# ML estimates for real and hypothetical materials (not first-principles results)

We ran ML-r²SCAN on YScPd in Pnma and found that its DOS at EF is 0.97 per eV per atom.

We ran ML-r2SCAN shifted to the HSE06 gap+SOC on orthorhombic Be1 Rb2 S2 in No. 72 and found that its Δn(λ → ∞) is 0.056.

We ran ML-r²SCAN on tetragonal Ga2 Mn1 Rh4 V1 in No. 123 and found that its visible light transmission (VLT) through a 10 nm film is 17.1 %.

We ran ML-r²SCAN on cubic Al8 Co14 La1 Ni1 W7 in No. 225 and found that its interband contribution to ε2 at 1 eV is 25.8.

When hexagonal Si3 Y1 in No. 194 is calculated with ML-r²SCAN, the solar absorptivity of the opaque material is 31.8 %.

We ran ML-r2SCAN+rVV10 on orthorhombic Ba5 Mg1 S4 Te2 in No. 22 (calculated at 300 K) and found that its CV per unit volume is 1.18 MJ/(m³ K).

We ran ML-r²SCAN on tetragonal Be2 La2 O7 Si1 in No. 113 and found that its unsigned hydrostatic piezo coefficient dh is 0.24 pC/N.

When hexagonal Pt4 Sc1 Sn2 Y1 in No. 187 is calculated with ML-r²SCAN, the max. plasma freq. is 5.28 eV.

When rhombohedral Ge3 P1 Se4 Y8 in No. 166 is calculated with ML-r2SCAN+rVV10, the transverse sound velocity is 3.11 km s⁻¹.

We ran ML-r²SCAN on tetragonal Nb1 Pd1 Ru2 in No. 123 and found that its calculated density is 11.5 g/cm³.

We ran ML-r²SCAN on NaZnP3O9 in R3 and found that its hole eff. mass (ab plane) is 8.6 m_e.

When tetragonal Ba1 In1 Rh1 Ru6 Si1 Zr4 in No. 99 is calculated with ML-r²SCAN, the DOS at EF is 0.353 per eV per atom.

We ran ML-r2SCAN+rVV10 on InGeSbS in R3m and found that its Poisson's ratio (μ) is 0.276.

We ran ML-r²SCAN on hexagonal Ge1 Mn3 Ta2 in No. 194 and found that its Debye velocity is 3.53 km s⁻¹.

We ran ML-r²SCAN on tetragonal Pb1 Pd3 Zn12 in No. 123 and found that its reflectivity (633 nm) is 75.6 %.

When SrSbF5 in Pbcm is calculated with ML-r²SCAN, the first-moment Debye temperature is 435 K.

We ran ML-r²SCAN on CaNb2Bi3 in P4/mmm and found that its C66 is 46.7 GPa.

We ran ML-r²SCAN on orthorhombic B2 Ca1 Ga1 Gd1 O7 in No. 35 and found that its maximum thickness-shear electromechanical coupling coefficient k² is 1.7 %.

When cubic Ba1 Ca1 Sb1 in No. 216 is calculated with ML-r2SCAN+rVV10, the DOS at EF is 0.589 per eV per atom.

We ran ML-r²SCAN on tetragonal Ba2 F2 Se3 Sn1 in No. 122 and found that its mh* along c is 2.91 m_e.

When ZnNiSiO4 in R3 is calculated with ML-r²SCAN, the net magnetic moment μ is 0.000 μB/atom.

We ran ML-r2SCAN+rVV10 on La7Si2Ni in I41/acd and found that its reflectivity (650 nm) is 59.1 %.

We ran ML-r2SCANh, of the electrons alone, at long wavelengths on monoclinic Cl1 Cs2 I1 O6 in No. 11 and found that its index of refraction (n) is 1.590.

When cubic F6 Ho1 Zr1 in No. 225 is calculated with ML-r²SCAN, the real part of the dielectric function at 633 nm is 0.7.